Surrogate-model predictions

When orthorhombic Mg2SiO4(101) on top of orthorhombic CuSbS2(001) is calculated with ML-r²SCAN+rVV10, the work of separation is 1.14 J/m².
We ran ML-r²SCAN+rVV10 on tetragonal NbPd3(001) on top of monoclinic NbAs2(10-1) and found that its work of separation is 2.91 J/m².
We ran ML-r²SCAN+rVV10 on hexagonal Os(0001) on top of rhombohedral ZnSnF6(01-12) (remark: this method failed a lab check: work of separation) and found that its work of separation is 0.71 J/m².
We ran ML-r²SCAN+rVV10 on Pm-3m LuMg(100) on R-3c Ni3C(01-12) and found that its work of separation is 4.46 J/m².
When tetragonal Nb4O5(100) on top of rhombohedral PtTe(0001) is calculated with ML-r²SCAN+rVV10, the work of separation is 1.77 J/m².
We ran ML-r²SCAN+rVV10 on R-3c Fe2O3(0001) on R-3c TeO3(0001) and found that its work of separation is 2.14 J/m².
We ran ML-r²SCAN+rVV10 on cubic Pt(111) on top of monoclinic MgV2O6(001) (remark: this method failed a lab check: work of separation) and found that its work of separation is 0.98 J/m².
When cubic YB6(111) on top of hexagonal YB2(10-11) is calculated with ML-r²SCAN+rVV10, the work of separation is 2.59 J/m².
When tetragonal IrO2(100) on top of trigonal CaMg2As2(0001) is calculated with ML-r²SCAN+rVV10 (remark: this method failed a lab check: work of separation), the work of separation is 1.55 J/m².
We ran ML-r²SCAN+rVV10 on I-42d CaGeN2(001) on I-4 ZnAl2Se4(100) and found that its work of separation is 1.47 J/m².
When cubic YPt3(100) on top of cubic PtP2(100) is calculated with ML-r²SCAN+rVV10 (remark: this method failed a lab check: work of separation), the work of separation is 3.49 J/m².
We ran ML-r²SCAN+rVV10 on cubic ScPt3(110) on top of orthorhombic Sr3Sn2O7(100) (remark: this method failed a lab check: work of separation) and found that its work of separation is 1.25 J/m².
When Pm-3m VTc(110) on Pnma TiSi(110) is calculated with ML-r²SCAN+rVV10, the work of separation is 4.27 J/m².
We ran ML-r²SCAN+rVV10 on cubic PbTiO3(110) on top of cubic AlP(110) and found that its work of separation is 2.07 J/m².
We ran ML-r²SCAN+rVV10 on cubic NdMg2(111) on top of cubic YH2(111) and found that its work of separation is 1.45 J/m².
We ran ML-r²SCAN+rVV10 on Pm-3m CoAl(100) on Fd-3m HfW2(111) and found that its work of separation is 5.92 J/m².
We ran ML-r²SCAN+rVV10 on I4/mcm Zr2Si(101) on Pmmn TaNi3(010) and found that its work of separation is 4.5 J/m².
We ran ML-r²SCAN+rVV10 on cubic VRh3(100) on top of tetragonal Ba2PbO4(001) (remark: this method failed a lab check: work of separation) and found that its work of separation is 2.22 J/m².
We ran ML-r²SCAN+rVV10 on rhombohedral KErS2(10-14) on top of cubic ZnSe(110) and found that its work of separation is 0.5 J/m².
When cubic ScB12(110) on top of cubic LaPd3(111) is calculated with ML-r²SCAN+rVV10, the work of separation is 3.17 J/m².
When cubic LaNi2(110) on top of TiSi2(010) [Cmcm] is calculated with ML-r²SCAN+rVV10, the work of separation is 3.58 J/m².
When orthorhombic RuB2(100) on top of tetragonal La2BiO2(103) is calculated with ML-r²SCAN+rVV10, the work of separation is 1.66 J/m².
We ran ML-r²SCAN+rVV10 on Au(001)/Na2O(110) (remark: this method failed a lab check: a work of adhesion's change between two substrates) and found that its work of separation is 1.12 J/m².
We ran ML-r²SCAN+rVV10 on C2/c SrAl4O7(100) on Pnma AlO2H(100) and found that its work of separation is 0.57 J/m².
We ran ML-r²SCAN+rVV10 on tetragonal Ta4N5(100) on top of tetragonal HfSiO4(101) (remark: this method failed a lab check: work of separation) and found that its work of separation is 1.78 J/m².
We ran ML-r²SCAN+rVV10 on hexagonal YCu5(10-10) on top of orthorhombic Ag3Sn(001) and found that its work of separation is 2.32 J/m².
We ran ML-r²SCAN+rVV10 on hexagonal Ta5N6(0001) on top of hexagonal AlTi4N3(0001) and found that its work of separation is 2.85 J/m².
When monoclinic HfSe3(001) on top of cubic SrTiO3(110) is calculated with ML-r²SCAN+rVV10, the work of separation is 0.39 J/m².
When tetragonal WSi2(110) on top of tetragonal AgGaS2(110) is calculated with ML-r²SCAN+rVV10 (remark: this method failed a lab check: work of separation), the work of separation is 1.36 J/m².
When cubic ScPt3(111) on top of cubic SrCl2(111) is calculated with ML-r²SCAN+rVV10 (remark: this method failed a lab check: work of separation), the work of separation is 0.63 J/m².
When hexagonal MoC(11-20) on top of tetragonal NbAs(001) is calculated with ML-r²SCAN+rVV10, the work of separation is 4.62 J/m².
When tetragonal Cu2ZnGeSe4(001) on top of orthorhombic Bi2TeO6(010) is calculated with ML-r²SCAN+rVV10, the work of separation is 0.82 J/m².